Compound	Method	Remark	Zero-frequency dielectric constant
amorphous P54W25Sb21 oxide	ML-r²SCAN	a learned potential made the glass	9